Estimated by a model fitted to DFT

compound, theory, remark, work of separation [J m-2]
orthorhombic NiSi(111)/trigonal Nd2O3(01-11) stack, estimated r2SCAN+rVV10, this method failed a lab check: work of separation, 1.53
cubic ZrIr3(100)/hexagonal C(0001) stack, estimated r2SCAN+rVV10, -, 1
cubic Au(111)/orthorhombic La3TaO7(100) stack, estimated r2SCAN+rVV10, this method failed a lab check: work of separation, 0.78
cubic ScPt(110)/hexagonal Hf5Si3(10-10) stack, estimated r2SCAN+rVV10, -, 3.57